Surrogate-model predictions (not simulated directly).

amorphous SiO2/HfO2 with an oxide layer of 50% Yb and 50% Nb, at 10.9×10¹⁴ cations/cm² by ML-DFT (r2SCAN) (remark: a learned potential made the glass; this method failed a lab check; the HfO2 is largely crystalline) → threshold voltage shift ΔVth -0.09 V
(Ag,Ti)Ox-inserted amorphous SiO₂/HfO₂ at a cation dose of 3.6×10¹⁴ cm⁻² (50% Ag, 50% Ti) by ML-DFT (r2SCAN) (remark: a learned potential made the glass; this method failed a lab check; the HfO2 is largely crystalline) → threshold voltage shift ΔVth -0.64 V
stack with a mixed oxide of germanium (75%) and tin (25%) between amorphous SiO₂ and amorphous HfO₂ by ML-DFT (r2SCAN) (remark: a learned potential made the glass; this method failed a lab check; the HfO2 is largely crystalline) → threshold voltage shift ΔVth -0.08 V
stack with a mixed oxide of lanthanum (50%) and uranium (50%) between amorphous SiO₂ and amorphous HfO₂ by ML-DFT (r2SCAN) (remark: a learned potential made the glass; this method failed a lab check; the HfO2 is largely crystalline) → threshold voltage shift ΔVth -0.33 V
stack with a mixed oxide of tungsten (75%) and tellurium (25%) between amorphous SiO₂ and amorphous HfO₂ by ML-DFT (r2SCAN) (remark: a learned potential made the glass; this method failed a lab check; the HfO2 is largely crystalline) → threshold voltage shift ΔVth -0.54 V
amorphous SiO2/HfO2 with an oxide layer of 75% La and 25% Rb by ML-DFT (r2SCAN) (remark: a learned potential made the glass; this method failed a lab check; the HfO2 is largely crystalline) → threshold voltage shift ΔVth -1.02 V
amorphous SiO2/HfO2 with an oxide layer of 75% Ti and 25% W by ML-DFT (r2SCAN) (remark: a learned potential made the glass; this method failed a lab check; the HfO2 is largely crystalline) → threshold voltage shift ΔVth -0.15 V
stack with a mixed oxide of tellurium (75%) and lead (25%) between amorphous SiO₂ and amorphous HfO₂ by ML-DFT (r2SCAN) (remark: a learned potential made the glass; this method failed a lab check; the HfO2 is largely crystalline) → threshold voltage shift ΔVth -0.86 V
stack with a mixed oxide of cerium (50%) and titanium (50%) between amorphous SiO₂ and amorphous HfO₂ by ML-DFT (r2SCAN) (remark: a learned potential made the glass; this method failed a lab check; the HfO2 is largely crystalline) → threshold voltage shift ΔVth -0.39 V
stack with a mixed oxide of lanthanum (50%) and technetium (50%) between amorphous SiO₂ and amorphous HfO₂ by ML-DFT (r2SCAN) (remark: a learned potential made the glass; this method failed a lab check; the HfO2 is largely crystalline) → threshold voltage shift ΔVth -0.47 V
stack with a mixed oxide of polonium (75%) and gallium (25%) between amorphous SiO₂ and amorphous HfO₂ by ML-DFT (r2SCAN) (remark: a learned potential made the glass; this method failed a lab check; the HfO2 is largely crystalline) → threshold voltage shift ΔVth -0.72 V
stack with a mixed oxide of gallium (75%) and lithium (25%) between amorphous SiO₂ and amorphous HfO₂ by ML-DFT (r2SCAN) (remark: a learned potential made the glass; this method failed a lab check; the HfO2 is largely crystalline) → threshold voltage shift ΔVth -0.30 V
stack with a mixed oxide of tin (75%) and cesium (25%) between amorphous SiO₂ and amorphous HfO₂ by ML-DFT (r2SCAN) (remark: a learned potential made the glass; this method failed a lab check; the HfO2 is largely crystalline) → threshold voltage shift ΔVth -0.56 V
stack with a mixed oxide of holmium (50%) and vanadium (50%) between amorphous SiO₂ and amorphous HfO₂ by ML-DFT (r2SCAN) (remark: a learned potential made the glass; this method failed a lab check; the HfO2 is largely crystalline) → threshold voltage shift ΔVth -0.20 V
stack with a mixed oxide of lithium (75%) and vanadium (25%) between amorphous SiO₂ and amorphous HfO₂ by ML-DFT (r2SCAN) (remark: a learned potential made the glass; this method failed a lab check; the HfO2 is largely crystalline) → threshold voltage shift ΔVth -0.83 V
stack with a mixed oxide of rubidium (75%) and strontium (25%) between amorphous SiO₂ and amorphous HfO₂ by ML-DFT (r2SCAN) (remark: a learned potential made the glass; this method failed a lab check; the HfO2 is largely crystalline) → threshold voltage shift ΔVth -2.01 V
stack with a mixed oxide of praseodymium (75%) and protactinium (25%) between amorphous SiO₂ and amorphous HfO₂ by ML-DFT (r2SCAN) (remark: a learned potential made the glass; this method failed a lab check; the HfO2 is largely crystalline) → threshold voltage shift ΔVth -0.43 V
amorphous SiO2/HfO2 with an oxide layer of 75% Ge and 25% Zr by ML-DFT (r2SCAN) (remark: a learned potential made the glass; this method failed a lab check; the HfO2 is largely crystalline) → threshold voltage shift ΔVth -0.08 V
amorphous SiO2/HfO2 with an oxide layer of 50% Mo and 50% Ta by ML-DFT (r2SCAN) (remark: a learned potential made the glass; this method failed a lab check; the HfO2 is largely crystalline) → threshold voltage shift ΔVth -0.29 V
amorphous SiO2/HfO2 with an oxide layer of 75% Sn and 25% Li by ML-DFT (r2SCAN) (remark: a learned potential made the glass; this method failed a lab check; the HfO2 is largely crystalline) → threshold voltage shift ΔVth -0.27 V
stack with a mixed oxide of lanthanum (75%) and scandium (25%) between amorphous SiO₂ and amorphous HfO₂ by ML-DFT (r2SCAN) (remark: a learned potential made the glass; this method failed a lab check; the HfO2 is largely crystalline) → threshold voltage shift ΔVth -0.54 V
(Ga,Tl)Ox-inserted amorphous SiO₂/HfO₂ at a cation dose of 3.6×10¹⁴ cm⁻² (50% Ga, 50% Tl) by ML-DFT (r2SCAN) (remark: a learned potential made the glass; this method failed a lab check; the HfO2 is largely crystalline) → threshold voltage shift ΔVth -0.75 V
stack with a mixed oxide of titanium (75%) and holmium (25%) between amorphous SiO₂ and amorphous HfO₂ by ML-DFT (r2SCAN) (remark: a learned potential made the glass; this method failed a lab check; the HfO2 is largely crystalline) → threshold voltage shift ΔVth -0.11 V
amorphous SiO2/HfO2 with an oxide layer of 50% Sn and 50% Te by ML-DFT (r2SCAN) (remark: a learned potential made the glass; this method failed a lab check; the HfO2 is largely crystalline) → threshold voltage shift ΔVth -0.41 V